Estimates, from a fitted model

For each compound: ML-estimated linear thermal expansivity [×10⁻⁶ K⁻¹]; ML-estimated formation enthalpy [eV atom⁻¹]; ML-estimated melting temperature [kelvins]; ML-estimated incompressibility [GPa]
Fe$_{2}$S$_{0.3}$O$_{2.7}$ [R$\bar{3}$c, rhombohedral] | 12 -1.53 1399 131
YbCdAsO | 13 -1.72 1639 86
Lu$_{2}$Pt$_{2}$O$_{7}$ | 6.9 -2.19 2033 224
Hf$_{0.92}$Se$_{0.9}$Te$_{0.1}$ | 9 -1.27 2229 123
Mn$_{0.2}$Co$_{0.8}$Cr$_{2}$O$_{4}$ | 7.1 -2.15 2276 206
Ir$_{0.6}$Re$_{0.4}$ | 5.6 -0.24 2918 370
C$_{0.92}$Ga$_{0.08}$ [Fd$\bar{3}$m, cubic] | 4.4 0.16 2085 207
HfPdSb | 12 -0.77 1722 126